# Output of a DFT surrogate for materials that may not exist

| Compound | Symmetry | Method | Result |
|---|---|---|---|
| LaCrOS2 | Pnma, No. 62 | ML-r2SCAN | estimated min. direct gap 1.35 eV |
| C8H6AgI3O2S4 | P-1 | ML-r²SCAN with spin–orbit coupling | conduction band spin splitting parameter α_c 0.0000 eV Å |
| CeMn4B4 | P42/n, No. 86 | ML-r2SCAN | electronic density of states at the Fermi level N(E_F) 0.522 per eV per atom |
| Mg2Zn6Cu3Pt5 | P-6m2, No. 187 | ML-r2SCAN | electronic density of states at the Fermi level N(E_F) 0.281 per eV per atom |